formula; symmetry; functional; remark; result
hexagonal La3AgO5; #193; ML-HSE06; -; estimated bandgap energy 3.6 eV
ZnS0.125Te0.875/CdSe heterojunction on ZnTe(001); -; ML-HSE06 with spin–orbit coupling; this method failed a lab check; conduction-band offset (second layer minus the first layer) -1.2 eV
monoclinic K5IO6; #12; ML-r²SCAN; -; formation energy -1.4 eV atom⁻¹
monoclinic NaAgFe2S4; #4; an ML model of an optimally tuned hybrid with spin-orbit coupling; -; estimated bandgap energy 2.2 eV